| Crystal | Space group | System | Functional | Remark | Result |
|---|---|---|---|---|---|
| orthorhombic Fr2MgBa2Te4 (011) surface | Ibam | - | ML-r2SCAN+rVV10 | - | surface formation energy 0.35 J m-2 |
| orthorhombic YOSi (111) surface | Pnma | - | ML-r²SCAN | - | surface formation energy 0.92 J m-2 |
| Ca2Mn2Si2GeO12 | P21/c | - | ML-r2SCAN+U | - | modulus of rigidity 78 GPa |
| non-crystalline silicon-arsenic-selenium (32 at.% Si, 33 at.% As and 35 at.% Se) | - | - | ML-r²SCAN | a learned potential made the glass | ε(0) 9.0 |
| monoclinic Sc2Zr3C3O3 | P21/m | - | ML-GGA-PBEsol | - | modulus of rigidity 118 GPa |
| HgVTiSe3S | Cmcm | - | ML-r2SCAN+rVV10 | - | estimated E_g 0.00 eV |
| orthorhombic BaP7 (010) surface | Pbcm | from the bulk band edges | ML-r2SCAN+rVV10 | - | VBM depth below vacuum 4.19 eV |
| monoclinic RbLiBeCl4 | C2 | - | ML-r²SCAN | - | modulus of rigidity 7.2 GPa |